Estimated by a model fitted to DFT

Zr(0001) on ZrN(110) (rock salt structure) by estimated r²SCAN+rVV10 (remark: this method has passed no lab check, and failed one on pairs that react) => W$_{sep}$ 3.93 J m⁻²
tetragonal ScPO$_4$(110) on top of orthorhombic LaBO$_3$(011) by estimated r²SCAN+rVV10 => W$_{sep}$ 0.57 J m⁻²